## Sc3Ge7 (Cmmm)
ML-r2SCAN meta-GGA results
interband ε2 (0.75 eV): 72